| Compound | Symmetry | System | Functional | Remark | ε(+/0) − Ev [eV] |
|---|---|---|---|---|---|
| Fe1 K4 Te3 | Pnma | Fe vacancy (V(Fe)) | ML-r²SCAN+rVV10 with HSE06 band edges | further charges may be stable | 0.47 |
| Ag2 S4 Si1 Zn1 | P1 | Zn-site vanadium | ML-r²SCAN+rVV10 with HSE06 band edges | further charges may be stable | 1.42 |
| CdP2 | Pna21 | S on P's site | ML-r²SCAN with HSE06 band edges | further charges may be stable | 1.47 |
| Si2N2O | Cmc21 | P on Si's site | ML-PBE0 | further charges may be stable | 5.38 |
| Ga3 N4 Y1 | P-43m | N-on-Y antisite defect (N(Y)) | ML-r²SCAN with HSE06 band edges | further charges may be stable | 1.81 |
| ferric oxide | Cmc21 | O-site S (S(O)) | ML-r²SCAN with HSE06 band edges | further charges may be stable | 1.07 |
| Sr3(BO3)P | P63/mmc | Se on P's site | ML-r²SCAN with HSE06 band edges | further charges may be stable | 2.77 |
| Ca2 O4 Pd1 | Pbam | O-site Cl (Cl(O)) | ML-DD-RSH-CAM | further charges may be stable | 1.78 |